Surrogate-model predictions

Q: What does ML-r2SCAN+rVV10 give for CuPd(110) bonded to YF3(111) (remark: this method failed a lab check: a work of adhesion's change between two substrates)?
A: The interfacial work of separation is 0.6 J m⁻².

Task: estimate the ML-r2SCAN+rVV10 result for ScGe2(010)/CeO2(111) (remark: this method failed a lab check: work of separation).
Answer: interfacial work of separation 2 J m⁻²

Q: What does ML-r2SCAN+rVV10 give for Ni3P(101)/CaTi2O4(001)?
A: The interfacial work of separation is 2.3 J m⁻².

Task: estimate the ML-r2SCAN+rVV10 result for Hf(0001) bonded to NaF(110) (remark: this method failed a lab check: a work of adhesion's change between two substrates).
Answer: interfacial work of separation 0.9 J m⁻²

Q: What does ML-r2SCAN+rVV10 give for Cr3C2(001)/NaYS2(10-14) (remark: this method failed a lab check: work of separation)?
A: The interfacial work of separation is 1.6 J m⁻².

Task: estimate the ML-r2SCAN+rVV10 result for Sr3SiO(010)/SiO2(100) (P4_12_12).
Answer: interfacial work of separation 2.4 J m⁻²

Q: What does ML-r2SCAN+rVV10 give for AcH2(110)/Sr(0001)?
A: The interfacial work of separation is 0.9 J m⁻².

Task: estimate the ML-r2SCAN+rVV10 result for Sb(0001) bonded to WSi2(101) (remark: this method has passed no lab check, and failed one on pairs that react).
Answer: interfacial work of separation 1.2 J m⁻²

Task: estimate the ML-r2SCAN+rVV10 result for NiAl(110)/ZrGe(001).
Answer: interfacial work of separation 2.3 J m⁻²

Task: estimate the ML-r2SCAN+rVV10 result for Zn3P2(001)/NdS2(100).
Answer: interfacial work of separation 0.9 J m⁻²

Q: What does ML-r2SCAN+rVV10 give for PdAs2(100)/GaS(0001) (remark: this method failed a lab check: work of separation)?
A: The interfacial work of separation is 0.3 J m⁻².

Q: What does ML-r2SCAN+rVV10 give for Im-3m Ra(110) on Cmcm TiSi2(001)?
A: The interfacial work of separation is 1.3 J m⁻².

Q: What does ML-r2SCAN+rVV10 give for Ag2BaSnSe4(010)/Pr2O2Te(101)?
A: The interfacial work of separation is 0.6 J m⁻².

Q: What does ML-r2SCAN+rVV10 give for Pd3Sn(111)/Co2MnSi(110)?
A: The interfacial work of separation is 3.4 J m⁻².

Q: What does ML-r2SCAN+rVV10 give for P63/m Ti3Se4(10-10) on Fd-3m Y2Ti2O7(110) (remark: this method failed a lab check: work of separation)?
A: The interfacial work of separation is 1.4 J m⁻².

Q: What does ML-r2SCAN+rVV10 give for PbBrF(001)/Cu2CdGeSe4(001)?
A: The interfacial work of separation is 0.3 J m⁻².

Q: What does ML-r2SCAN+rVV10 give for InGaO3(0001)/KLaO2(0001)?
A: The interfacial work of separation is 1 J m⁻².

Q: What does ML-r2SCAN+rVV10 give for ZrTe5(010)/V3Ge(110)?
A: The interfacial work of separation is 2.8 J m⁻².

Q: What does ML-r2SCAN+rVV10 give for K(110) bonded to ZrC(001) (remark: this method has passed no lab check, and failed one on pairs that react)?
A: The interfacial work of separation is 0.6 J m⁻².

Q: What does ML-r2SCAN+rVV10 give for PdGe(101)/TaAs2(20-1)?
A: The interfacial work of separation is 1.9 J m⁻².

Task: estimate the ML-r2SCAN+rVV10 result for Fe4N(100)/Bi2GeO5(100) (remark: this method failed a lab check: work of separation).
Answer: interfacial work of separation 3.1 J m⁻²

Q: What does ML-r2SCAN+rVV10 give for FeAl6(111)/rhombohedral Al2O3(01-12) (remark: this method failed a lab check: work of separation)?
A: The interfacial work of separation is 1.6 J m⁻².

Q: What does ML-r2SCAN+rVV10 give for TaSb2(10-1)/NbTe2(20-1)?
A: The interfacial work of separation is 0.5 J m⁻².

Task: estimate the ML-r2SCAN+rVV10 result for Pt2Si(101)/Y4C5(100).
Answer: interfacial work of separation 2.1 J m⁻²

Q: What does ML-r2SCAN+rVV10 give for LaRu2(110)/Rb2CaH4(001) (remark: this method failed a lab check: work of separation)?
A: The interfacial work of separation is 1.1 J m⁻².

Q: What does ML-r2SCAN+rVV10 give for TiN(100)/Ba3SnO(100)?
A: The interfacial work of separation is 1 J m⁻².

Task: estimate the ML-r2SCAN+rVV10 result for Imm2 Cu2GeTe3(010) on P4/mmm CoPt(101).
Answer: interfacial work of separation 1.6 J m⁻²

Q: What does ML-r2SCAN+rVV10 give for Pnma BaH2(001) on P63mc BeO(10-10)?
A: The interfacial work of separation is 0.7 J m⁻².

Task: estimate the ML-r2SCAN+rVV10 result for Ag2SeO4(001)/Mg3Nb6O11(0001).
Answer: interfacial work of separation 1.6 J m⁻²

Q: What does ML-r2SCAN+rVV10 give for P-6m2 MoC(11-20) on Pnma LaFeO3(100) (remark: this method failed a lab check: work of separation)?
A: The interfacial work of separation is 1.5 J m⁻².

Task: estimate the ML-r2SCAN+rVV10 result for rhombohedral InSe(0001)/CaZn2P2(0001).
Answer: interfacial work of separation 0.4 J m⁻²

Task: estimate the ML-r2SCAN+rVV10 result for MgBe2N2(0001)/Mg2GeO4(111).
Answer: interfacial work of separation 1.6 J m⁻²